Surrogate-model predictions

Calculations on Ca on In's site next to K on In's site in bixbyite In2O3 with surrogate HSE06 yield a pair binding energy at total charge 0 of 1.2 eV. With ML-predicted HSE06, we obtain for a single Si atom replacing Zn immediately neighbouring the Zn vacancy in zinc-blende ZnSe a binding energy (positive if they attract) (Si_Zn(+2) + v_Zn(-2) → Si_Zn–v_Zn(0)) of 1.62 eV. Calculations on Be on Si's site next to S on Si's site in beta-SiC with ML-estimated HSE06 yield an equilibrium binding energy at mid-gap of 1.97 eV. With ML-predicted HSE06, we obtain for Si on Ge's site next to interstitial Be in germanium a binding energy evaluated at the valence band's top of -0.03 eV. With ML-predicted HSE06, we obtain for the Zr_Ga-Zr_Ga pair in wurtzite GaN [P63mc] a complex binding energy with E_F at the valence band's top of -0.39 eV. With estimated HSE06, we obtain for a complex of the Ag_Sn substitutional defect and Zr at a site normally held by Sn at nearest-neighbour separation in rutile SnO2 a E_B (neutral) of 0.46 eV. With surrogate HSE06, we obtain for Ge substituting for B paired with the In-on-B substitution at nearest-neighbour distance in h-BN [P63/mmc] a fixed-charge binding energy for Ge_B(-1) + In_B(0) → Ge_B–In_B(-1) of 0.49 eV. With surrogate HSE06, we obtain for the P_O-Sc_Hf complex in HfZrO4 [Pc] (an ordered alloy) an energy gain upon P_O(-1) + Sc_Hf(-1) → P_O–Sc_Hf(-2) of -0.16 eV. Calculations on the Ta_Hf-Fe_i complex in monoclinic HfO2 [P21/c] with ML-HSE06 yield a complex binding energy, Ta_Hf(+1) + Fe_i(+1) → Ta_Hf–Fe_i(+2) of -0.17 eV. Calculations on the H_i defect and one Cl atom in place of a host O atom side by side in MgO [Fm-3m] with surrogate HSE06 yield a binding energy (positive if they attract) (Cl_O(+1) + H_i(+1) → Cl_O–H_i(+2)) of -0.1 eV. With surrogate HSE06, we obtain for a Fe_Al substitution paired with a H atom at an interstitial site in wurtzite AlN a defect-pair binding energy for Fe_Al(-1) + H_i(+1) → Fe_Al–H_i(0) of 1.68 eV. Calculations on a nearest-neighbor pair of a V_Al vacancy and substitutional magnesium on the aluminum sublattice in zinc-blende AlAs [F-43m] with ML-HSE06 yield a reaction energy gain for Mg_Al(-1) + v_Al(0) → Mg_Al–v_Al(-1) of 0.2 eV. Calculations on a nearest-neighbor pair of a F interstitial and Se in place of one O atom in wurtzite ZnO [P63mc] with surrogate HSE06 yield a binding energy, neutral complex from neutral partners of 0.65 eV. With ML-estimated HSE06, we obtain for Ti on Y's site next to interstitial C in bixbyite Y2O3 a neutral binding energy of 1.52 eV. With estimated HSE06, we obtain for Si on Mo's site next to interstitial Mn in 2H-MoS2 [P63/mmc] a binding energy (positive if they attract) (Si_Mo(-2) + Mn_i(+2) → Si_Mo–Mn_i(0)) of 2.47 eV. Calculations on Ag substituting for Si next to Sc in place of one Si atom in hafnon, HfSiO4 with ML-HSE06 yield a binding energy with pair and constituents neutral of 0.6 eV. With surrogate HSE06, we obtain for the Cl_O-V_Zr pair in zircon (ZrSiO4) a pair binding energy (Cl_O(+1) + v_Zr(-4) → Cl_O–v_Zr(-3)) of 3.08 eV. With surrogate HSE06, we obtain for a K interstitial beside Sn replacing an In atom in cubic InP [F-43m] a binding energy of the +2 complex of -0.3 eV. With ML-predicted HSE06, we obtain for Be on Si's site next to interstitial Li in Si2N2O [Cmc21] a binding energy with pair and constituents neutral of 6.39 eV. With estimated HSE06, we obtain for the Te_F-F_i complex in fluorite CaF2 a binding energy, neutral complex from neutral partners of 3.78 eV. Calculations on the nearest-neighbour configuration of interstitial N and substitutional Ag on the Zr site in m-ZrO2 with ML-HSE06 yield an energy lowering upon pairing, Ag_Zr(-3) + N_i(-1) → Ag_Zr–N_i(-4) of -0.12 eV. Calculations on Na substituting for Ga immediately neighbouring a single Be atom replacing Ga in zinc-blende GaAs [F-43m] with ML-HSE06 yield a binding energy (positive if they attract) (Be_Ga(-1) + Na_Ga(0) + h⁺ → Be_Ga–Na_Ga(0)) of 0.4 eV. Calculations on a single Mg atom replacing Ga next to an extra Ga atom between lattice sites in β-Ga2O3 [C2/m] with ML-predicted HSE06 yield an energy gain upon Mg_Ga(-1) + Ga_i(+3) → Mg_Ga–Ga_i(+2) of 2 eV. Calculations on the Fe_Al substitutional defect directly beside a single N interstitial in α-Al2O3 with surrogate HSE06 yield a complex binding energy for total charge -3 of -0.4 eV.